What's the ML-estimated linear thermal expansion coefficient of Li2Zr3MnGe3O15? It's 1.3 10⁻⁶/K. What's the ML-estimated ΔH_f of CuBrCl3O2? It's -0.27 eV/atom. What's the ML-estimated ΔH_f of RbIn3O5? It's -1.9 eV/atom. What's the ML-estimated Debye temperature of Ni0.9Ru0.1? It's 439 kelvin. What's the ML-estimated Young's modulus of Ge0.53Ru0.47? It's 222 GPa. What's the ML-estimated band gap E_g of CsFeSe2? It's 0.67 eV. What's the ML-estimated band gap E_g of Na2Cd2S3? It's 3.00 eV. What's the ML-estimated Debye temperature of Al3Mg0.91Ta0.09? It's 426 kelvin. What's the ML-estimated shear modulus of V0.08W0.92? It's 150 GPa. What's the ML-estimated a lattice parameter of NbBaO2 [P63/mmc]? It's 2.644 Å. What's the ML-estimated thermal conductivity of SrFeCo? It's 8 W/(m K). What's the ML-estimated band gap E_g of Ba0.85Ca0.15Mn2P2? It's 0.64 eV. What's the ML-estimated elastic constant C12 of Rb9Sm3Pb2Br18Cl4? It's 6.2 GPa. What's the ML-estimated band gap E_g of TiCu2Ag2Se4? It's 0.86 eV. What's the ML-estimated bulk modulus of Tl3FeBi3Cl14? It's 23.2 GPa. What's the ML-estimated highest phonon frequency of Sc4TaMn2Ag7S14? It's 376 cm^-1.